Surrogate-model predictions for real and hypothetical materials (not first-principles results):

* orthorhombic magnesium cadmium nitride (MgCdN) [#51]: ML-r2SCAN predicted bandgap 0.00 eV
* monoclinic holmium copper bismuth sulfide (Ho₃CuBiS₅) [#12]: ML-r2SCAN (remark: 4f levels left out) predicted bandgap 0.05 eV